ML estimates for real and hypothetical materials (not simulated directly)

[ML-DD-RSH-CAM] Rb6Mn2Zn5Sn3Se16 (P-1, #2), Rb_Zn defect (remark: further charges may be stable): transition level above valence band (0/-1) = 1.2 eV
[ML-r2SCAN] InHfTaO6 (P42nm), (110) surface, from the bulk band edges: ionization energy = 7.8 eV
[ML-r2SCAN+U] KNi5P2WO16 (P21/c, #14): hole mass = 8 m_e
[ML-r2SCAN+rVV10 with HSE06 band edges] monolayer WSe2 in contact with Sc(0001) (remark: this method failed a lab check): electron barrier = 0.7 eV
[ML-r2SCAN] Co3Al in contact with a-Al2O3, with 4.5 interfacial O atoms per nm² (remark: a learned potential made the glass): unrelaxed work of separation = 2.5 J/m²
[an ML model of the study of adsorption in HSE06+D4 (starting from r2SCAN's structures)] Cd2In2O5(001) surface (C2, #5): adsorption energy of OH by HSE06+D4 = 1.6 eV
[ML-r2SCAN] AgCuCdHfS4(010) surface (Pc, #7): ionization energy = 5.6 eV
[ML-r2SCAN] a-Cu-P-Y (28 at.% P and 18 at.% Y, balance Cu) (remark: a learned potential made the glass): density = 6.3 g/cm³
[ML-r2SCAN with HSE06 band edges] LaBO3 (P21/m, #11), Sc_La defect (remark: further charges may be stable): transition level above valence band (0/-1) = 5.4 eV
[ML-r2SCAN] UIn6Ga6 (Immm): formation energy = 0.0 eV/atom
[ML-r2SCAN] La2PtAg10 (I4/mmm), (116) surface: work function = 3.8 eV
[an ML model of a dielectric-dependent hybrid+SOC] KTaO3/NaSbO3 interface (substrate: Sr0.5Pb0.5ZrO3(001)) (remark: this method failed a lab check): hole barrier from the first layer into the second = 0.4 eV
[ML-r2SCAN] melt-quenched amorphous germanium tungsten boron titanium oxide (W/(Ge+W+B+Ti) = 0.3, B/(Ge+W+B+Ti) = 0.17, Ti/(Ge+W+B+Ti) = 0.07) (remark: a learned potential made the glass): static dielectric constant = 6.9
[ML-r2SCAN] KMgSbO3 (P213, #198): bulk modulus = 36 GPa
[ML-r2SCAN with HSE06 band edges] V2C contact to GaN(10-10) (remark: this method failed a lab check): electron barrier = 0.6 eV
[ML-r2SCAN with HSE06's shift] melt-quenched amorphous TiBiON (31.8 at.% Ti, 6.5 at.% Bi, 38.2 at.% O and 23.4 at.% N) (remark: a learned potential made the glass; this method failed a lab check): predicted Tauc gap = 2.9 eV
[ML-r2SCAN] Ca2Au2US5 (C2/m), at 300 K: isotopically pure lattice thermal conductivity = 1.2 W/(m K)
[ML-r2SCAN+rVV10] melt-quenched amorphous S-In-Ge (13 at.% In and 5 at.% Ge, balance S) (remark: a learned potential made the glass): density = 2.8 g/cm³
[ML-r2SCAN+U] LiMnPO4 (Pnma, #62) (remark: without LO-TO splitting): highest zone-center phonon frequency = 1113 cm-1
[ML-HSE06] Dy3CuSnSe7(0001) surface (P63, #173), from the bulk band edges (remark: 4f levels left out): ionization energy = 5.9 eV
[ML-r2SCAN] melt-quenched amorphous Ti-Te (47 at.% Te, balance Ti) (remark: a learned potential made the glass): static dielectric constant = 19
[ML-r2SCAN+rVV10] HfAsO (P4/nmm, #129): shear modulus = 64 GPa
[ML-r2SCAN] Ti3PtSn (P-1, #2): formation energy = -0.6 eV/atom
[ML-r2SCAN] a-Cu-Ni (19 at.% Ni, balance Cu) (remark: a learned potential made the glass; the modulus is about 15% above a fully relaxed glass's): Young's modulus = 94 GPa